Within ML-r2SCAN+rVV10 with HSE06 band edges, monolayer BiOBr on Ta2Se (remark: this method failed a lab check) is found to have a Schottky barrier to the conduction band of -0.41 eV.

the VTe2–1L GeS interface was studied in ML-r2SCAN+rVV10 with HSE06 band edges (remark: this method failed a lab check), where its Schottky barrier to the conduction band equals 1.67 eV.

Within ML-r2SCAN+rVV10 with HSE06 band edges, the TiS2–1L MoSSe (Se side down) interface (remark: this method failed a lab check) is found to have a Schottky barrier to the conduction band of 1.81 eV.

the As(01-12)–1L WS2 interface was studied in ML-r2SCAN+rVV10 with HSE06 band edges (remark: this method failed a lab check), where its Schottky barrier to the conduction band equals 0.65 eV.

Within ML-r2SCAN+rVV10 with HSE06 band edges, the VTe2–1L WS2 interface (remark: this method failed a lab check) is found to have a Schottky barrier to the conduction band of 1.06 eV.

monolayer ZrS2 on RuO2(110) was studied in ML-r2SCAN+rVV10 with HSE06 band edges (remark: this method failed a lab check), where its Schottky barrier to the conduction band equals 0.60 eV.

Within ML-r2SCAN+rVV10 with HSE06 band edges, monolayer TiS3 on ZrSiTe (remark: this method failed a lab check) is found to have a Schottky barrier to the conduction band of 0.37 eV.

monolayer Sb2Te3 on HfTe2 was studied in ML-r2SCAN+rVV10 with HSE06 band edges (remark: this method failed a lab check), where its Schottky barrier to the conduction band equals 0.36 eV.

the Sc(0001)–1L MoSSe (Se side down) interface was studied in ML-r2SCAN+rVV10 with HSE06 band edges (remark: this method failed a lab check), where its Schottky barrier to the conduction band equals 0.68 eV.

Within ML-r2SCAN+rVV10 with HSE06 band edges, monolayer Bi2Te3 on Td-MoTe2 (remark: this method failed a lab check) is found to have a Schottky barrier to the conduction band of -0.20 eV.

Within ML-r2SCAN+rVV10 with HSE06 band edges, the Au(111)–1L WSe2 interface (remark: this method failed a lab check) is found to have a Schottky barrier to the conduction band of 0.93 eV.

Within ML-r2SCAN+rVV10 with HSE06 band edges, the Mg(10-10)–1L MoSe2 interface (remark: this method failed a lab check) is found to have a Schottky barrier to the conduction band of 0.50 eV.

Within ML-r2SCAN+rVV10 with HSE06 band edges, monolayer ZrSe2 on TaSe2 (remark: this method failed a lab check) is found to have a Schottky barrier to the conduction band of 0.64 eV.

Within ML-r2SCAN+rVV10 with HSE06 band edges, the NiAl(110)–1L PtTe2 interface (remark: this method failed a lab check) is found to have a Schottky barrier to the conduction band of 0.86 eV.

Within ML-r2SCAN+rVV10 with HSE06 band edges, the NiAl(110)–1L α-In2Se3 (octahedral In down) interface (remark: this method failed a lab check) is found to have a Schottky barrier to the conduction band of -0.15 eV.

monolayer GaS on Ti(10-11) was studied in ML-r2SCAN+rVV10 with HSE06 band edges (remark: this method failed a lab check), where its Schottky barrier to the conduction band equals 1.70 eV.

the NiAl(110)–1L PdS2 interface was studied in ML-r2SCAN+rVV10 with HSE06 band edges (remark: this method failed a lab check), where its Schottky barrier to the conduction band equals 0.77 eV.

the CuZn(110)–1L PtSe2 interface was studied in ML-r2SCAN+rVV10 with HSE06 band edges (remark: this method failed a lab check), where its Schottky barrier to the conduction band equals 0.89 eV.

Within ML-r2SCAN+rVV10 with HSE06 band edges, the Mo(111)–1L HfSe2 interface (remark: this method failed a lab check) is found to have a Schottky barrier to the conduction band of 0.21 eV.

monolayer WSSe (S side down) on Mo(111) was studied in ML-r2SCAN+rVV10 with HSE06 band edges (remark: this method failed a lab check), where its Schottky barrier to the conduction band equals 0.65 eV.

Within ML-r2SCAN+rVV10 with HSE06 band edges, monolayer PtTe2 on ZrSiSe (remark: this method failed a lab check) is found to have a Schottky barrier to the conduction band of 0.92 eV.

monolayer ZrNCl on HfTe2 was studied in ML-r2SCAN+rVV10 with HSE06 band edges (remark: this method failed a lab check), where its Schottky barrier to the conduction band equals 0.32 eV.

Within ML-r2SCAN+rVV10 with HSE06 band edges, monolayer BiOBr on Ru(10-11) (remark: this method failed a lab check) is found to have a Schottky barrier to the conduction band of -0.49 eV.

monolayer GaS on Zn(0001) was studied in ML-r2SCAN+rVV10 with HSE06 band edges (remark: this method failed a lab check), where its Schottky barrier to the conduction band equals 0.64 eV.

monolayer BiOBr on Cu3Au(111) was studied in ML-r2SCAN+rVV10 with HSE06 band edges (remark: this method failed a lab check), where its Schottky barrier to the conduction band equals -0.33 eV.

the Ir(110)–1L GeS interface was studied in ML-r2SCAN+rVV10 with HSE06 band edges (remark: this method failed a lab check), where its Schottky barrier to the conduction band equals 0.91 eV.

Within ML-r2SCAN+rVV10 with HSE06 band edges, the IrO2(110)–1L SnS2 interface (remark: this method failed a lab check) is found to have a Schottky barrier to the conduction band of 0.91 eV.

the NbC(100)–1L MoTe2 interface was studied in ML-r2SCAN+rVV10 with HSE06 band edges (remark: this method failed a lab check), where its Schottky barrier to the conduction band equals 0.25 eV.

Within ML-r2SCAN+rVV10 with HSE06 band edges, the Ru(0001)–1L HfSe2 interface (remark: this method failed a lab check) is found to have a Schottky barrier to the conduction band of 0.26 eV.

Within ML-r2SCAN+rVV10 with HSE06 band edges, the Pb(110)–1L PbI2 interface (remark: this method failed a lab check) is found to have a Schottky barrier to the conduction band of -0.28 eV.

Within ML-r2SCAN+rVV10 with HSE06 band edges, the Ca2N–1L arsenene interface (remark: this method failed a lab check) is found to have a Schottky barrier to the conduction band of 0.56 eV.

Within ML-r2SCAN+rVV10 with HSE06 band edges, monolayer SnS on Pb(110) (remark: this method failed a lab check) is found to have a Schottky barrier to the conduction band of 0.77 eV.